Surrogate-model predictions

According to estimated r²SCAN+rVV10, the TlInTe₂(110) [I4/mcm]/LaSeF(10-12) [P6₃/mmc] interface has a separation work of 0.8 J m⁻².
At the estimated r²SCAN+rVV10 level, the LaGa₂(10-11) [P6/mmm]/MoP(0001) [P-6m2] interface shows a separation work of 3.4 J m⁻².
At the estimated r²SCAN+rVV10 level, the Nb₅N₆(10-10) [P6₃/mcm]/Cu(100) [Fm-3m] interface shows a separation work of 3.4 J m⁻².
At the estimated r²SCAN+rVV10 level, the V₃Ge(111) [Pm-3n]/SrTl(111) [Pm-3m] interface shows a separation work of 2.1 J m⁻².
At the estimated r²SCAN+rVV10 level, P4/mmm NbRu(111) on P-6m2 WC(11-20) shows a separation work of 4.9 J m⁻².
According to estimated r²SCAN+rVV10, the Ti₂Se(010) [Pnnm]/FePd(101) [P4/mmm] interface has a separation work of 3 J m⁻².
At the estimated r²SCAN+rVV10 level, the Au(100) [Fm-3m]/Li₃TaO₄(001) [C2/c] interface (remark: this method failed a lab check: work of separation) shows a separation work of 0.8 J m⁻².
At the estimated r²SCAN+rVV10 level, the Li(100) [Im-3m]/PaN(100) [Fm-3m] interface shows a separation work of 1.5 J m⁻².